Surrogate-model predictions

{"compound": "Ti5Si3 (10-10)/HgPo (110) stack", "method": "estimated r²SCAN+rVV10", "work of separation [J/m²]": 2.52}
{"compound": "CoCr2O4 (100)/LiRhO2 (10-14) stack", "method": "estimated r²SCAN+rVV10", "work of separation [J/m²]": 1.68}
{"compound": "Na2O (110)/ZnF2 (100) stack", "method": "estimated r²SCAN+rVV10", "work of separation [J/m²]": 0.99}
{"compound": "I4/mmm SrGa4(101) on I-42m Ag2BaGeS4(110)", "method": "estimated r²SCAN+rVV10", "remark": "this method failed a lab check: work of separation", "work of separation [J/m²]": 1.54}
{"compound": "Pm-3m VTc(110) on Fm-3m TiC(100)", "method": "estimated r²SCAN+rVV10", "work of separation [J/m²]": 4.05}
{"compound": "I4/mmm SrGa4(101) on Pm-3m Sc3InN(100)", "method": "estimated r²SCAN+rVV10", "work of separation [J/m²]": 2.2}
{"compound": "ScNi2 (100)/PdCoO2 (0001) stack", "method": "estimated r²SCAN+rVV10", "work of separation [J/m²]": 4.8}
{"compound": "Pmmn Cu3Sn(100) on Pm-3m TmTl(111)", "method": "estimated r²SCAN+rVV10", "work of separation [J/m²]": 2.06}
{"compound": "K(110) on Ta2O5(110) (B-type pentoxide structure)", "method": "estimated r²SCAN+rVV10", "remark": "this method failed a lab check: a work of adhesion's change between two substrates", "work of separation [J/m²]": 1.23}
{"compound": "KYS2 (0001)/NaYS2 (0001) stack", "method": "estimated r²SCAN+rVV10", "work of separation [J/m²]": 1.39}
{"compound": "CoGa3 (001)/Ni3P (100) stack", "method": "estimated r²SCAN+rVV10", "work of separation [J/m²]": 3.45}
{"compound": "Fm-3m PbS(100) on Fm-3m K2Te(110)", "method": "estimated r²SCAN+rVV10", "work of separation [J/m²]": 0.42}
{"compound": "Pnna SnWO4(010) on P63/mmc K3P(10-10)", "method": "estimated r²SCAN+rVV10", "work of separation [J/m²]": 0.92}
{"compound": "bcc W (111)/TiGa3 (001) stack", "method": "estimated r²SCAN+rVV10", "work of separation [J/m²]": 4.42}
{"compound": "HfSe3 (001)/InNbO4 (110) stack", "method": "estimated r²SCAN+rVV10", "work of separation [J/m²]": 0.43}
{"compound": "Fddd TiSi2(111) on Cmce BaB2Se6(001)", "method": "estimated r²SCAN+rVV10", "remark": "this method failed a lab check: work of separation", "work of separation [J/m²]": 0.44}